Surrogate-model predictions

Q: What does ML-predicted r²SCAN+rVV10 give for cubic trimolybdenum silicide (110) grown on cubic lead sulfide (110) (remark: this method failed a lab check: work of separation)?
A: The W<sub>sep</sub> is 2.45 J m⁻².